- Ac3K2NaO6 in I222: ML-r2SCAN hole mass 2.3 m_e